Estimated by a model fitted to DFT

{"compound": "I4/mmm MoSi2(110) on I4122 CdAs2(100)", "method": "estimated r2SCAN+rVV10", "remark": "this method failed a lab check: work of separation", "interface separation energy [J/m²]": 1.53}
{"compound": "Pm-3m PrCd(111)/P-3m1 Li2CeN2(0001) interface", "method": "estimated r2SCAN+rVV10", "remark": "this method failed a lab check: work of separation", "interface separation energy [J/m²]": 1.25}